Surrogate-model predictions

According to ML-predicted DFT-HSE06, F on O's site next to W on La's site in hexagonal La2O3 (P-3m1) has a pair binding energy for F_O⁰ + W_La³⁻ -> (F_O–W_La)³⁻ (positive if bound) of 0.81 eV. According to ML-DFT-HSE06, Be on B's site next to Fe on B's site in h-BN (P63/mmc) has a pair binding energy for Be_B⁻ + Fe_B⁰ -> (Be_B–Fe_B)⁻ (positive if bound) of 0.25 eV. At the ML-DFT-HSE06 level, a pair made of a C interstitial and Ag on a lattice site (C_i–Ag_Si) in silicon-I shows a pair binding energy for Ag_Si⁻ + C_i⁰ -> (Ag_Si–C_i)⁻ (positive if bound) of 1.6 eV. According to ML-estimated DFT-HSE06, a pair made of a Co interstitial and a Mo atom occupying a Ti lattice site (Co_i–Mo_Ti) in anatase titanium dioxide has a pair binding energy for neutral defects (positive if bound) of 0.05 eV. At the estimated DFT-HSE06 level, a pair made of a Li interstitial and a Ge atom occupying a W lattice site (Li_i–Ge_W) in 2H-tungsten diselenide shows a pair binding energy for Ge_W⁻ + Li_i⁺ -> (Ge_W–Li_i)⁰ (positive if bound) of 0.47 eV. According to ML-estimated DFT-r2SCAN, Sn-vacancy-assisted migration of Sn-site Lu in rutile tin dioxide (-5 charge state) has a migration barrier of 3.06 eV. At the surrogate DFT-HSE06 level, a pair made of a Ti atom occupying a Zr lattice site and a Ta atom occupying a Zr lattice site (Ti_Zr–Ta_Zr) in monoclinic zirconia shows a pair binding energy for neutral defects (positive if bound) of 1.14 eV. At the ML-estimated DFT-r2SCAN level, Hf_i migration in zinc blende gallium phosphide (neutral) shows a migration barrier of 1.49 eV. At the surrogate DFT-HSE06 level, a pair made of a K interstitial and a C interstitial (K_i–C_i) in β-gallium oxide shows a pair binding energy for C_i²⁺ + K_i⁺ -> (C_i–K_i)³⁺ (positive if bound) of -0.5 eV. According to ML-estimated DFT-HSE06, a pair made of a Ta atom occupying a Ga lattice site and a S atom occupying a N lattice site (Ta_Ga–S_N) in wurtzite gallium nitride has a pair binding energy for S_N⁺ + Ta_Ga⁰ -> (S_N–Ta_Ga)⁺ (positive if bound) of 0.35 eV. According to ML-estimated DFT-HSE06, Ca on In's site next to N on O's site in InGaZnO4 (P2/m) (an ordered alloy) has a pair binding energy for Ca_In⁻ + N_O⁰ -> (Ca_In–N_O)⁻ (positive if bound) of -0.18 eV. According to ML-DFT-HSE06, C migration by the interstitial mechanism in Y3Al5O12 (Ia-3d) (garnet, charge 0) has a migration barrier of 1.46 eV.